Estimated by a model fitted to DFT

ML-predicted HSE06 run on alpha-Al2O3 (R-3c), Mg_Al-Ni_i complex (remark: shallow levels aren't counted) finished: E(+1/0) − E_VBM = 3.32 eV
estimated HSE06 run on α-GaN, nearest-neighbor pair of a S_N substitution and F substituting for N (remark: shallow levels aren't counted) finished: +3/+1 level relative to the VBM = 1.94 eV
surrogate HSE06 run on wurtzite BeO, vacancy left by a missing O atom immediately neighbouring the Zr_Be substitutional defect (remark: shallow levels aren't counted) finished: ε(-1/-2) referenced to the valence band edge = 7.45 eV
ML-estimated HSE06 run on 4H-SiC, N atom occupying a Si site paired with a Te atom occupying a Si site (remark: shallow levels aren't counted) finished: ε(+2/+1) above the valence band maximum = 1.22 eV
ML-estimated HSE06 run on Si2N2O (Cmc21), lanthanum at a silicon site next to manganese on the silicon site (remark: shallow levels aren't counted) finished: transition level above valence band (-1/-2) = 3.4 eV
ML-HSE06 run on C (Fd-3m), nearest-neighbor pair of Cr on the C site and an Ag_C substitution (remark: shallow levels aren't counted) finished: E(0/-1) − E_VBM = 2.5 eV
ML-estimated HSE06 run on HfZrO4 (Pc), Mn on Zr's site next to Si on Hf's site, an ordered alloy (remark: shallow levels aren't counted) finished: E(-4/-5) − E_VBM = 5.58 eV
estimated HSE06 run on polar orthorhombic HfO2, complex of a single Ti atom replacing Hf and a single B atom replacing Hf at nearest-neighbour separation (remark: shallow levels aren't counted) finished: +2/+1 thermodynamic level (from VBM) = 0.53 eV